Estimates for ideal, clean interfaces

Calculations on the NaTaO$_{3}$ (010) (orthorhombic perovskite structure)–La (001) interface with estimated r2SCAN+rVV10 (remark: this method failed a lab check: a work of adhesion's change between two substrates) yield a separation work of 1.2 J m⁻².
With estimated r2SCAN+rVV10, we obtain for the rhombohedral RbTmS$_{2}$ (0001)/PbFCl-type LaSF (001) interface an ideal work of separation (W$_{sep}$) of 0.2 J m⁻².
With estimated r2SCAN+rVV10, we obtain for the orthorhombic ZrSi (010)/cubic InP (100) interface (remark: this method failed a lab check: work of separation) an ideal work of separation (W$_{sep}$) of 2.2 J m⁻².
With estimated r2SCAN+rVV10, we obtain for the hexagonal PdTe (0001)/fcc Pd (100) interface an ideal work of separation (W$_{sep}$) of 2.6 J m⁻².
With estimated r2SCAN+rVV10, we obtain for the B2 PrMg (100)/tetragonal Cu$_{2}$CdSiTe$_{4}$ (001) interface (remark: this method failed a lab check: work of separation) an ideal work of separation (W$_{sep}$) of 2.2 J m⁻².
With estimated r2SCAN+rVV10, we obtain for the TaC (110) (rock salt structure)–Pd (111) interface (remark: this method has passed no lab check, and failed one on pairs that react) a separation work of 4.5 J m⁻².
Calculations on Pm-3m TiIr3(110) on P21/m Bi2In4S9(001) with estimated r2SCAN+rVV10 (remark: this method failed a lab check: work of separation) yield an ideal work of separation (W$_{sep}$) of 2.8 J m⁻².
With estimated r2SCAN+rVV10, we obtain for Pbcn FeAl3Si2(001) on I4/mmm Ba2SnO4(001) (remark: this method failed a lab check: work of separation) an ideal work of separation (W$_{sep}$) of 2.2 J m⁻².